Estimated by a model fitted to DFT

monoclinic LaNbO4(110)/trigonal SnSe2(0001) by surrogate r2SCAN+rVV10 => work of separation 0.4 J/m²